## CsUSe₃Br [P2₁/m]
ML-r2SCAN results
remark: without LO-TO splitting
highest phonon wavenumber at q = 0 (without LO–TO splitting): 244 cm^-1

## YMg₃N₃ [R3m]
ML-r²SCANh results
remark: without LO-TO splitting
highest phonon wavenumber at q = 0 (without LO–TO splitting): 650 cm^-1

## PrYSiO4Te [Pbcm]
ML-HSE06 results
remark: without LO-TO splitting
highest phonon wavenumber at q = 0 (without LO–TO splitting): 988 cm^-1

## monocalcium silicate (CaSiO₃) [R3̄]
ML-r2SCAN results
remark: without LO-TO splitting
highest phonon wavenumber at q = 0 (without LO–TO splitting): 794 cm^-1

## (SF3)(BF4) [R3]
ML-r2SCAN results
remark: without LO-TO splitting
highest phonon wavenumber at q = 0 (without LO–TO splitting): 1188 cm^-1

## Cd3B3Sb3TeSe2 [I-4c2]
ML-r²SCANh results
remark: without LO-TO splitting
highest phonon wavenumber at q = 0 (without LO–TO splitting): 633 cm^-1

## Zn₂Mn₃O₈ [P321]
ML-r²SCAN+U results
remark: without LO-TO splitting
highest phonon wavenumber at q = 0 (without LO–TO splitting): 718 cm^-1

## BaAg₂SiTe₃S [Cm]
ML-r²SCAN+rVV10 results
remark: without LO-TO splitting
highest phonon wavenumber at q = 0 (without LO–TO splitting): 484 cm^-1

## benitoite-type BaTiGe₃O₉
ML-r2SCAN results
remark: without LO-TO splitting
highest phonon wavenumber at q = 0 (without LO–TO splitting): 924 cm^-1

## Fe₂TeS₄ [Pnma]
ML-r2SCAN results
remark: without LO-TO splitting
highest phonon wavenumber at q = 0 (without LO–TO splitting): 368 cm^-1

## Rb3Fe(NO3)Cl4 [Pnma]
ML-r²SCAN+U results
remark: without LO-TO splitting
highest phonon wavenumber at q = 0 (without LO–TO splitting): 1582 cm^-1

## YbZn [Pm3̄m]
ML-r2SCAN results
remark: without LO-TO splitting
highest phonon wavenumber at q = 0 (without LO–TO splitting): 130 cm^-1